Estimates, from a fitted model

ML-estimated elastic constant c44 [GPa]
Mg2CuSeS2: 23.9
YTiV: 26.8
Pm-3m Ge3NiNb2O9: 44.7
RbP3: 7.0
K2NaReCl7: 8.2
Te0.92As0.08: 18.4
ScCo3: 57
SiPd3: 71